Estimated by a model fitted to DFT

surrogate r²SCAN+rVV10 gives CsO(010) deposited on hexagonal CdS(0001)A a work of separation of 0.67 J m⁻².
surrogate r²SCAN+rVV10 gives the interface between Pb(111) and GeO2(100) (rutile type) (remark: this method failed a lab check: a work of adhesion's change between two substrates) a work of separation of 0.47 J m⁻².
surrogate r²SCAN+rVV10 gives the interface between Pd(001) and CrB-type YSi(111) (remark: this method has passed no lab check, and failed one on pairs that react) a work of separation of 3.93 J m⁻².
surrogate r²SCAN+rVV10 predicts that fcc Co(111) deposited on BaMg2As2(10-11) (remark: this method failed a lab check: work of separation) has a work of separation of 1.37 J m⁻².
surrogate r²SCAN+rVV10 predicts that Ce(111) on SiO2(101) (α-cristobalite structure) (remark: this method failed a lab check: a work of adhesion's change between two substrates) has a work of separation of 0.6 J m⁻².
surrogate r²SCAN+rVV10 predicts that TbTe(100) deposited on V2O5(001) (remark: this method failed a lab check: work of separation) has a work of separation of 2.12 J m⁻².
surrogate r²SCAN+rVV10 predicts that CoGa3(100) deposited on AuI(001) (remark: this method failed a lab check: work of separation) has a work of separation of 0.57 J m⁻².
surrogate r²SCAN+rVV10 gives FePt(101) deposited on InSb(111)A (remark: this method failed a lab check: work of separation) a work of separation of 2.04 J m⁻².
surrogate r²SCAN+rVV10 gives Cmcm VB(010) on Cmcm LaRh(001) a work of separation of 3.36 J m⁻².
surrogate r²SCAN+rVV10 gives Ba3SnO(111) deposited on Co2AlSi2(0001) a work of separation of 2.06 J m⁻².
surrogate r²SCAN+rVV10 gives Pnma Cr3C2(001) on P63/mmc Pt2Si3(10-10) a work of separation of 3.39 J m⁻².
surrogate r²SCAN+rVV10 predicts that I4/mcm Cr5B3(001) on P6/mmm CoSn(10-10) has a work of separation of 4.16 J m⁻².
surrogate r²SCAN+rVV10 gives Ru(0001) deposited on TmIn3(110) a work of separation of 3.01 J m⁻².
surrogate r²SCAN+rVV10 gives cubic La(110) deposited on Cd(10-11) a work of separation of 2.15 J m⁻².
surrogate r²SCAN+rVV10 predicts that ZrGe(001) deposited on V3Ge(110) has a work of separation of 3.33 J m⁻².
surrogate r²SCAN+rVV10 gives Cu2O(110) deposited on Mg2NF(001) a work of separation of 1.79 J m⁻².
surrogate r²SCAN+rVV10 predicts that NbAs(103) deposited on YB2(11-20) has a work of separation of 2.1 J m⁻².
surrogate r²SCAN+rVV10 gives Ru(0001) deposited on AuZn(111) a work of separation of 3.39 J m⁻².
surrogate r²SCAN+rVV10 predicts that WN(0001) deposited on SrAg5(0001) has a work of separation of 3.26 J m⁻².
surrogate r²SCAN+rVV10 predicts that P4/mmm TiAl(001) on Cm InGa3N4(010) [wurtzite (11-20)] (remark: this method failed a lab check: work of separation) has a work of separation of 3.9 J m⁻².
surrogate r²SCAN+rVV10 predicts that FePt(101) deposited on K2MgH4(001) (remark: this method failed a lab check: work of separation) has a work of separation of 0.45 J m⁻².
surrogate r²SCAN+rVV10 predicts that YP(100) deposited on Rb2Se3(010) (remark: this method failed a lab check: work of separation) has a work of separation of 0.47 J m⁻².
surrogate r²SCAN+rVV10 predicts that tetragonal MoO2(101) deposited on HfW2(110) has a work of separation of 4.1 J m⁻².
surrogate r²SCAN+rVV10 predicts that Pt3Si(11-1) deposited on MoSe2(0001) (remark: this method failed a lab check: work of separation) has a work of separation of 1.19 J m⁻².